Output of a DFT surrogate for materials that may not exist:

When Ga2Se2IBr (Cm, monoclinic) is calculated with ML-r2SCAN + spin-orbit coupling, the spin-splitting energy ΔE (CB) is 0.3 meV.
We ran ML-r2SCAN + spin-orbit coupling on SrP2O4 (P21/c, monoclinic) and found that its spin-splitting energy ΔE (CB) is 0.0 meV.